Neural-network predictions for possibly hypothetical materials

Calculations on P42/mnm ZnF2(100) on Pmmn CrSBr(001), fit 2 with ML-r2SCAN+rVV10 with HSE06 band edges yield a hole barrier from ZnF2 into CrSBr of -3.29 eV.
With ML-r2SCAN+rVV10 with HSE06 band edges, we obtain for a CaFe2O4-type strontium yttrium oxide (100)/tetragonal copper indium sulfide (110) stack a hole barrier from SrY2O4 into CuInS2 of -1.27 eV.
With ML-r2SCAN+rVV10 with HSE06 band edges, we obtain for a chalcopyrite magnesium germanium phosphide (110)/cubic lanthanum hafnate (110) stack a hole barrier from MgGeP2 into La2Hf2O7 of 2.61 eV.
With ML-r2SCAN+rVV10 with HSE06 band edges, we obtain for a tetragonal copper zinc germanium selenide (001)/trigonal silica (10-10) stack a hole barrier from Cu2ZnGeSe4 into SiO2 of 3.55 eV.
Calculations on an orthorhombic yttrium borate (100)/hexagonal CaAgAs (10-10) stack with ML-r2SCAN+rVV10 with HSE06 band edges yield a hole barrier from YBO3 into CaAgAs of -4.53 eV.
Calculations on a tetragonal lead titanate (100)/wurtz-stannite AgCd2GaS4 (100) stack with ML-r2SCAN+rVV10 with HSE06 band edges yield a hole barrier from PbTiO3 into AgCd2GaS4 of -0.53 eV.
Calculations on a trigonal tellurium (10-10)/orthorhombic arsenic pentoxide (110) stack with ML-r2SCAN+rVV10 with HSE06 band edges yield a hole barrier from Te into As2O5 of 2.98 eV.
Calculations on a B1 potassium fluoride (100)/cubic ceria (111) stack with ML-r2SCAN+rVV10 with HSE06 band edges yield a hole barrier from KF into CeO2 of -2.08 eV.